Estimates, from a fitted model

Each compound, then its ML-estimated Poisson ratio
Si3V | 0.16
AgH6C4O3 | 0.32